In0.875Al0.125As/In0.5Al0.5P on GaAs(001) | ML-HSE06+SOC (remark: this method failed a lab check) | hole barrier from the first layer into the second 0.98 eV
GaAs/Si$_{1-x}$Ge$_x$ (x = 0.15625) heterostructure, coherently strained to (110)-oriented Ge | ML-HSE06+SOC (remark: this method failed a lab check) | hole barrier from the first layer into the second -0.03 eV
In$_x$Ga$_{1-x}$P (x = 0.3125)/Si$_{1-x}$Ge$_x$ (x = 0.6875) heterostructure, coherently strained to (110)-oriented Ge | ML-HSE06+SOC (remark: this method failed a lab check) | hole barrier from the first layer into the second -0.76 eV
Si$_{1-x}$Ge$_x$ (x = 0.9375)/Zn$_x$Mg$_{1-x}$S (x = 0.4375) heterostructure, coherently strained to (001)-oriented Si$_{0.375}$Ge$_{0.625}$ | ML-HSE06+SOC (remark: this method failed a lab check) | hole barrier from the first layer into the second 2.45 eV
In$_x$Ga$_{1-x}$As (x = 0.3125)/AlAs$_{1-x}$P$_x$ (x = 0.25) heterostructure, coherently strained to (001)-oriented In$_{0.25}$Al$_{0.75}$P | ML-HSE06+SOC (remark: this method failed a lab check) | hole barrier from the first layer into the second 0.87 eV
GaAs$_{1-x}$P$_x$ (x = 0.1875)/GaAs$_{0.75}$P$_{0.125}$Sb$_{0.125}$ heterostructure, coherently strained to (001)-oriented Ge | ML-HSE06+SOC (remark: this method failed a lab check) | hole barrier from the first layer into the second -0.18 eV
GaAs/Al$_x$Ga$_{1-x}$As (x = 0.8125) heterostructure, coherently strained to (110)-oriented Al$_{0.75}$Ga$_{0.25}$P | ML-HSE06+SOC (remark: this method failed a lab check) | hole barrier from the first layer into the second 0.51 eV
In0.375Al0.625P0.9375Sb0.0625/In0.4375Al0.5625As0.375P0.625 on AlAs0.75P0.25(001) | ML-HSE06+SOC (remark: this method failed a lab check) | hole barrier from the first layer into the second -0.01 eV
Si0.03125Ge0.96875/In0.875Ga0.125P on AlAs(001) | ML-HSE06+SOC (remark: this method failed a lab check) | hole barrier from the first layer into the second 0.85 eV
Al$_{0.375}$Ga$_{0.625}$As$_{0.4375}$Sb$_{0.5625}$/InAs$_{1-x}$P$_x$ (x = 0.0625) heterostructure, coherently strained to (001)-oriented InP | ML-HSE06+SOC (remark: this method failed a lab check) | hole barrier from the first layer into the second 0.18 eV
InP/InAs$_{1-x}$P$_x$ (x = 0.3125) heterostructure, coherently strained to (001)-oriented GaSb | ML-HSE06+SOC (remark: this method failed a lab check) | hole barrier from the first layer into the second -0.17 eV
GaAs0.6875P0.3125/AlAs0.5625Sb0.4375 on InP(001) | ML-HSE06+SOC (remark: this method failed a lab check) | hole barrier from the first layer into the second 0.21 eV
AlAs$_{1-x}$P$_x$ (x = 0.1875)/Zn$_x$Cd$_{1-x}$S (x = 0.25) heterostructure, coherently strained to (001)-oriented In$_{0.3125}$Ga$_{0.6875}$P | ML-HSE06+SOC (remark: this method failed a lab check) | hole barrier from the first layer into the second 0.95 eV
In$_x$Ga$_{1-x}$As (x = 0.125)/Cd$_x$Mg$_{1-x}$S (x = 0.25) heterostructure, coherently strained to (001)-oriented GaAs$_{0.9375}$Sb$_{0.0625}$ | ML-HSE06+SOC (remark: this method failed a lab check) | hole barrier from the first layer into the second 2.20 eV
Al$_x$Ga$_{1-x}$N (x = 0.75)/In$_x$Al$_{1-x}$N (x = 0.0625) heterostructure, coherently strained to (0001)-oriented GaN | ML-HSE06+SOC (remark: this method failed a lab check) | hole barrier from the first layer into the second 0.11 eV
In0.6875Ga0.3125Sb/InAs0.9375Sb0.0625 on InAs(001) | ML-HSE06+SOC (remark: this method failed a lab check) | hole barrier from the first layer into the second 0.76 eV
GaAs$_{1-x}$P$_x$ (x = 0.4375)/In$_x$Ga$_{1-x}$P (x = 0.4375) heterostructure, coherently strained to (110)-oriented GaAs | ML-HSE06+SOC (remark: this method failed a lab check) | hole barrier from the first layer into the second 0.31 eV
In$_x$Ga$_{1-x}$As (x = 0.9375)/AlP heterostructure, coherently strained to (110)-oriented GaSb | ML-HSE06+SOC (remark: this method failed a lab check) | hole barrier from the first layer into the second 0.41 eV
In$_x$Ga$_{1-x}$P (x = 0.75)/ZnSe$_{1-x}$Te$_x$ (x = 0.75) heterostructure, coherently strained to (001)-oriented InP | ML-HSE06+SOC (remark: this method failed a lab check) | hole barrier from the first layer into the second -0.27 eV
Si$_{0.25}$Ge$_{0.6875}$Sn$_{0.0625}$/Sn heterostructure, coherently strained to (110)-oriented Ge | ML-HSE06+SOC (remark: this method failed a lab check) | hole barrier from the first layer into the second -0.26 eV
ZnSe/In$_x$Al$_{1-x}$P (x = 0.5) heterostructure, coherently strained to (001)-oriented InP | ML-HSE06+SOC (remark: this method failed a lab check) | hole barrier from the first layer into the second -0.16 eV
In$_x$Ga$_{1-x}$As (x = 0.5)/GaP$_{1-x}$Sb$_x$ (x = 0.25) heterostructure, coherently strained to (001)-oriented Si | ML-HSE06+SOC (remark: this method failed a lab check) | hole barrier from the first layer into the second 0.13 eV
GaP0.25Sb0.75/Al0.3125Ga0.6875As on GaSb(001) | ML-HSE06+SOC (remark: this method failed a lab check) | hole barrier from the first layer into the second 0.33 eV
Zn$_x$Cd$_{1-x}$Se (x = 0.375)/In$_{0.875}$Al$_{0.125}$As$_{0.75}$P$_{0.25}$ heterostructure, coherently strained to (001)-oriented Si$_{0.25}$Ge$_{0.75}$ | ML-HSE06+SOC (remark: this method failed a lab check) | hole barrier from the first layer into the second -0.77 eV
In0.3125Al0.6875As0.5P0.5/In0.4375Al0.5625As on In0.3125Ga0.6875P(001) | ML-HSE06+SOC (remark: this method failed a lab check) | hole barrier from the first layer into the second -0.41 eV
In0.75Ga0.25As0.5P0.5/In0.0625Ga0.9375As0.5Sb0.5 on GaSb(001) | ML-HSE06+SOC (remark: this method failed a lab check) | hole barrier from the first layer into the second -0.44 eV
In$_x$Ga$_{1-x}$P (x = 0.5)/In$_{0.3125}$Al$_{0.6875}$As$_{0.125}$P$_{0.875}$ heterostructure, coherently strained to (110)-oriented GaP | ML-HSE06+SOC (remark: this method failed a lab check) | hole barrier from the first layer into the second 0.33 eV
ZnTe/Al$_x$Ga$_{1-x}$Sb (x = 0.0625) heterostructure, coherently strained to (001)-oriented InP | ML-HSE06+SOC (remark: this method failed a lab check) | hole barrier from the first layer into the second -0.79 eV
InP/In$_{0.3125}$Al$_{0.5}$Ga$_{0.1875}$P heterostructure, coherently strained to (001)-oriented InP | ML-HSE06+SOC (remark: this method failed a lab check) | hole barrier from the first layer into the second -0.02 eV
In0.3125Al0.6875As0.9375P0.0625/In0.6875Al0.3125As0.4375P0.5625 on Zn0.625Cd0.375Se(001) | ML-HSE06+SOC (remark: this method failed a lab check) | hole barrier from the first layer into the second 0.01 eV
Ge/In0.3125Al0.4375Ga0.25As on ZnSe(001) | ML-HSE06+SOC (remark: this method failed a lab check) | hole barrier from the first layer into the second 0.72 eV
GaAs$_{1-x}$Sb$_x$ (x = 0.6875)/In$_{0.1875}$Al$_{0.8125}$As$_{0.625}$Sb$_{0.375}$ heterostructure, coherently strained to (001)-oriented InP | ML-HSE06+SOC (remark: this method failed a lab check) | hole barrier from the first layer into the second 0.60 eV